| compound | functional | remark | result |
|---|---|---|---|
| tetragonal AgAlS2(101)/cubic ZrO2(110) | ML-r2SCAN+rVV10 with HSE06 band edges | - | valence band discontinuity ΔE_v (positive if higher in AgAlS2) 2.25 eV |
| antiperovskite Sr3BiN(100)/cubic BaO(100) | ML-r2SCAN+rVV10 with HSE06 band edges | - | valence band discontinuity ΔE_v (positive if higher in Sr3BiN) 2.64 eV |
| trigonal MgI2(0001)/rhombohedral RbLaSe2(10-14), fit 2 | ML-r2SCAN+rVV10 with HSE06 band edges | - | valence band discontinuity ΔE_v (positive if higher in MgI2) -1.83 eV |
| cubic AlP(110)/cubic SnTe(110) | ML-r2SCAN+rVV10 with HSE06 band edges | - | valence band discontinuity ΔE_v (positive if higher in AlP) -1.41 eV |
| cubic ZnSe(110)/rhombohedral BiFeO3(11-20), fit 2 | ML-r2SCAN+rVV10 with HSE06 band edges | - | valence band discontinuity ΔE_v (positive if higher in ZnSe) 1.33 eV |
| cubic TlBr(110)/cubic Ca3BiN(110), fit 3 | ML-r2SCAN+rVV10 with HSE06 band edges | - | valence band discontinuity ΔE_v (positive if higher in TlBr) -2.56 eV |
| Pm-3m BaZrO3(110) on P63/mmc MoTe2(0001) | ML-r2SCAN+rVV10 with HSE06 band edges | - | valence band discontinuity ΔE_v (positive if higher in BaZrO3) -1.99 eV |
| cubic AlAs(100)/tetragonal CaMoO4(001) | ML-r2SCAN+rVV10 with HSE06 band edges | - | valence band discontinuity ΔE_v (positive if higher in AlAs) 4.04 eV |
| ZrO2(112) (I41/amd)/monoclinic MgWO4(010) | ML-r2SCAN+rVV10 with HSE06 band edges | - | valence band discontinuity ΔE_v (positive if higher in ZrO2) 0.56 eV |
| P21/c Sr2B2O5(001) on Pnma Sr3GeO(100) | ML-r2SCAN+rVV10 with HSE06 band edges | - | valence band discontinuity ΔE_v (positive if higher in Sr2B2O5) -5.10 eV |
| β-Mg2Si(111)/rhombohedral LaCuO2(11-20), fit 2 | ML-r2SCAN+rVV10 with HSE06 band edges | - | valence band discontinuity ΔE_v (positive if higher in Mg2Si) 2.77 eV |
| tetragonal LaOCl(001)/orthorhombic SiS2(010) | ML-r2SCAN+rVV10 with HSE06 band edges | - | valence band discontinuity ΔE_v (positive if higher in LaOCl) -0.94 eV |
| cubic ZnGa2O4(111)/cubic CdTe(110) | ML-r2SCAN+rVV10 with HSE06 band edges | - | valence band discontinuity ΔE_v (positive if higher in ZnGa2O4) -2.04 eV |
| cubic Li3Sb(110)/cubic ZnSe(110) | ML-r2SCAN+rVV10 with HSE06 band edges | - | valence band discontinuity ΔE_v (positive if higher in Li3Sb) 1.62 eV |
| cubic BeSe(110)/cubic Cs2PtCl6(110), fit 2 | ML-r2SCAN+rVV10 with HSE06 band edges | - | valence band discontinuity ΔE_v (positive if higher in BeSe) 1.85 eV |
| rhombohedral CsICl2(01-12)/monoclinic V2O5(001) | ML-r2SCAN+rVV10 with HSE06 band edges | - | valence band discontinuity ΔE_v (positive if higher in CsICl2) 1.98 eV |
| monoclinic NdSe2(100)/tetragonal AlGaAs2(100) [zincblende (110)] | ML-r2SCAN+rVV10 with HSE06 band edges | 4f levels left out | valence band discontinuity ΔE_v (positive if higher in NdSe2) -0.17 eV |
| cubic Tl2PtCl6(111)/orthorhombic SrZnO2(001) | ML-r2SCAN+rVV10 with HSE06 band edges | - | valence band discontinuity ΔE_v (positive if higher in Tl2PtCl6) -0.81 eV |
| R-3m NaN3(01-12) on I-42m Cu2CdSnS4(001) | ML-r2SCAN+rVV10 with HSE06 band edges | - | valence band discontinuity ΔE_v (positive if higher in NaN3) -1.36 eV |
| Fm-3m SnF3(110) on P63mc ZnO(10-10), fit 4 | ML-r2SCAN+rVV10 with HSE06 band edges | - | valence band discontinuity ΔE_v (positive if higher in SnF3) -0.04 eV |
| M-LiTa3O8(110)/cubic BP(100) | ML-r2SCAN+rVV10 with HSE06 band edges | - | valence band discontinuity ΔE_v (positive if higher in LiTa3O8) -3.79 eV |
| Pnma Sr3GeO(010) on P-3m1 TiS2(0001) | ML-r2SCAN+rVV10 with HSE06 band edges | - | valence band discontinuity ΔE_v (positive if higher in Sr3GeO) 0.39 eV |
| Fm-3m GeTe(100) on Pnma AlO2H(100) | ML-r2SCAN+rVV10 with HSE06 band edges | - | valence band discontinuity ΔE_v (positive if higher in GeTe) 3.57 eV |
| β-Mg2V2O7(001)/cubic ZrO2(111) | ML-r2SCAN+rVV10 with HSE06 band edges | - | valence band discontinuity ΔE_v (positive if higher in Mg2V2O7) -0.69 eV |
| trigonal BaMg2Bi2(0001)/orthorhombic Mg2SiO4(010), fit 2 | ML-r2SCAN+rVV10 with HSE06 band edges | - | valence band discontinuity ΔE_v (positive if higher in BaMg2Bi2) 4.80 eV |
| P21/m HfSe3(001) on P21/m V2O5(001) | ML-r2SCAN+rVV10 with HSE06 band edges | - | valence band discontinuity ΔE_v (positive if higher in HfSe3) 2.46 eV |
| Pbcn Rh2O3(100) on Cmcm BaPdS2(010) | ML-r2SCAN+rVV10 with HSE06 band edges | - | valence band discontinuity ΔE_v (positive if higher in Rh2O3) -0.27 eV |
| rhombohedral LaAlO3(11-20)/chalcopyrite AgAlTe2(101) | ML-r2SCAN+rVV10 with HSE06 band edges | - | valence band discontinuity ΔE_v (positive if higher in LaAlO3) -2.99 eV |
| cubic LiBr(100)/orthorhombic BeSiN2(010) | ML-r2SCAN+rVV10 with HSE06 band edges | - | valence band discontinuity ΔE_v (positive if higher in LiBr) -0.41 eV |
| tetragonal MgF2(100)/rhombohedral RbHoSe2(10-14) | ML-r2SCAN+rVV10 with HSE06 band edges | 4f levels left out | valence band discontinuity ΔE_v (positive if higher in MgF2) -5.89 eV |
| rhombohedral LaAlO3(10-14)/cubic AlSb(110) | ML-r2SCAN+rVV10 with HSE06 band edges | - | valence band discontinuity ΔE_v (positive if higher in LaAlO3) -3.83 eV |
| rhombohedral KDyS2(0001)/trigonal CaMg2As2(0001), fit 2 | ML-r2SCAN+rVV10 with HSE06 band edges | 4f levels left out | valence band discontinuity ΔE_v (positive if higher in KDyS2) 0.38 eV |